Learned estimates of DFT results for real and hypothetical materials (not simulated directly)

Within ML-HSE06 + spin-orbit coupling, the interface of MgxZn1−xO (x = 0.25) with AlN grown on GaN(10−10) (remark: this method failed a lab check) is found to have a hole barrier from the first layer into the second of 0.46 eV.
GaAs0.1875Sb0.8125/In0.0625Al0.9375As on In0.3Ga0.7As(110) was studied in ML-HSE06 + spin-orbit coupling (remark: this method failed a lab check), where its hole barrier from the first layer into the second equals 1.36 eV.